| Compound | Symmetry | Theory | Result |
|---|---|---|---|
| orthorhombic LaCaRh₂Sn₄ | Immm | ML-r2SCAN | real part of the dielectric function at 633 nm 2 |
| monoclinic Na₂CuIr₂O₆ | C2/m | ML-r2SCAN | DOS effective mass md* of the conduction band 10 m₀ |